## C4H9N4Sb (P-1, no. 2)
ML-r²SCAN results
birefringence: 0.23

## Sr6BiCo(BO3)6 (R-3, no. 148)
ML-HSE06 results
birefringence: 0.04

## NaLi7La7BiO16 (P21/c)
ML-r²SCANh, of the electrons alone, at long wavelengths results
birefringence: 0.05

## CsNbWO6 (Cc, no. 9)
ML-r²SCAN, of the electrons alone, at long wavelengths results
birefringence: 0.11

## NaCoHf2F11 (C2/m, no. 12)
ML-HSE06 results
birefringence: 0.02

## SrYO2F (P4/mmm, no. 123)
ML-HSE06 results
birefringence: 0.05

## NaInO2 (I4_1/amd, no. 141)
ML-r²SCAN results
birefringence: 0.05

## CsScO2 (P1, no. 1)
ML-HSE06 results
birefringence: 0.04

## Gd7SmO12 (I2_12_12_1, no. 24)
ML-HSE06 results
birefringence: 0.00

## SnF6 (C2/c, no. 15)
ML-HSE06 results
birefringence: 0.05

## Se2TiOF6 (Cc)
ML-HSE06 results
birefringence: 0.28

## MgB4ON4 (P3m1, no. 156)
ML-r²SCAN results
birefringence: 0.04

## ZnVOF5 (Pbcm, no. 57)
ML-HSE06 results
birefringence: 0.07

## RaBO2F (P4/mmm, no. 123)
ML-HSE06 results
birefringence: 0.10

## PbSn(InO3)2 (R-3, no. 148)
ML-r²SCAN, of the electrons alone, at long wavelengths results
birefringence: 0.06

## SrAg2O2 (I4_1/amd, no. 141)
ML-HSE06 results
birefringence: 0.03